Crystal  Space group  System  Functional  Remark  Result
Pd4YAl5  P4/mmm  -  ML-r2SCAN  -  interband part of Im ε(ω) at a photon energy of 0.5 eV 77
SrFe2I8  C2/m  -  ML-r2SCAN+U+rVV10 shifted to the HSE06 gap  -  double refraction at long wavelengths 0.141
monoclinic Ba2ZnO3 (001) covered by TiO2 (100) [P4_2/mnm]  -  -  ML-r2SCAN+rVV10 with HSE06 band edges  -  conduction-band offset (film minus the substrate) -1.56 eV
BeAl2O4  Pmma  H at an interstitial site (H_i), at the allowed chemical potentials that minimize its formation energy  ML-r2SCAN with HSE06 band edges  further charges may be stable  formation energy (charge +1, Fermi level at VBM) -1.59 eV